Estimates for ideal, clean interfaces

ML-estimated r2SCAN+rVV10 predicts that Na₂O(110) covered by CuGaS₂(101) has a W_sep of 0.93 J m⁻².
ML-estimated r2SCAN+rVV10 gives ZnSnP₂(110) covered by PtSn₂(110) (remark: this method failed a lab check: work of separation) a W_sep of 1.03 J m⁻².
ML-estimated r2SCAN+rVV10 gives P63/mmc Ti(0001) on P63/mcm Sc5Ge3(0001) a W_sep of 3.33 J m⁻².
ML-estimated r2SCAN+rVV10 gives NaErS₂(101̄4) covered by Au(100) (remark: this method failed a lab check: work of separation) a W_sep of 0.96 J m⁻².
ML-estimated r2SCAN+rVV10 predicts that Pm-3m LaMg(100) on P-3m1 Ni2In3(01-11) has a W_sep of 2.28 J m⁻².
ML-estimated r2SCAN+rVV10 gives Sc₃InN(100) covered by ZrNi₃(101̄0) a W_sep of 3.4 J m⁻².
ML-estimated r2SCAN+rVV10 gives ScGe(001) covered by NiSi₂(111) a W_sep of 1.88 J m⁻².
ML-estimated r2SCAN+rVV10 gives V₃Si(100) covered by PtTe(0001) a W_sep of 2.2 J m⁻².